Please note that all values here are machine-learned estimates of the indicated method's results, not actual calculations or measurements. Some random noise has been added.

For the Nb_i defect trapped by a dopant-vacancy complex of composition SeV in diamond-cubic Ge (Fd-3m), the attachment energy (one extra neutral interstitial joining a neutral cluster, positive if bound) at the estimated HSE06 level of theory is 2.83 eV.
The predicted impurity-modified work of separation for an overlayer of AgMg (110) on Mg-terminated aluminium diboride-structured MgB₂ (0001) with boron at 8.9 atoms per nm² at the buried interface (remark: this method has passed no lab check, and failed one on pairs that react), using estimated r²SCAN+rVV10, is 1.97 J/m².
Within estimated r2SCAN, the segregation energy per dopant atom for substitutional aluminum sitting between the MoNi₃ (relaxed from COD 1522820) film and the Si (110) surface (remark: an idealized interface) comes to about -1.7 eV.
Our estimated HSE06 estimate of the pair binding energy (neutral defects, positive = bound) for the Li_{Si}–As_{Si} pair in zinc-blende SiGe (chemically ordered alloy) is about 1.2 eV.
The predicted binding energy (positive if they attract) (between neutral defects) for magnesium at the germanium position complexed with sodium at the germanium position in zinc-blende Si₀.₅Ge₀.₅ (long-range-ordered alloy), using estimated HSE06, is 1.5 eV.
For Ge on the Zn site adjacent to N on the Te site in ZnTe (zinc telluride), the association energy for neutral defects (isolated defects minus complex) at the estimated HSE06 level of theory is 2.1 eV.
If estimated HSE06 is used for a nearest-neighbor La_Ge–Zn_Ge pair in germanium (Ge), the resulting E_bind (positive if bound) for neutral pair from neutral constituents is 1.37 eV.
Applied to a single molybdenum interstitial at the plane of contact between a-Ta₀.₉Nb₀.₁O₂.₅ and Si (100) (remark: an idealized interface; a learned potential made the glass), estimated r2SCAN gives the interfacial segregation energy as about -0.1 eV.
If you need the work of adhesion (energy per area to part the interface into relaxed surfaces, leaving the impurity where the energy is lower) for ZrO₂ (1̄11) (baddeleyite type) covered first with an amount of chlorine equivalent to 0.65 ML and then with Rh (111) (remark: not checked against measurements), estimated r2SCAN gives 0.23 J/m².
This section concerns vanadium at an interstitial site at the interface that Ge (111) forms with CoSi₂ (fluorite type) (remark: an idealized interface), whose segregation energy (best interface site versus semiconductor bulk, negative values favour pile-up) in estimated r2SCAN is -3.13 eV.
With the estimated HSE06 functional, the E_bind (neutral defects, isolated defects minus complex) for a W–Ag defect pair (W_i–Ag_Si) in zircon-type HfSiO4 works out to about 8.7 eV.
Estimated HSE06 binding energy of the complex for neutral defects (> 0 is attractive) for a S interstitial defect next to a vanadium interstitial defect in zinc-blende SiGe (ordered mixed crystal): 0.8 eV.
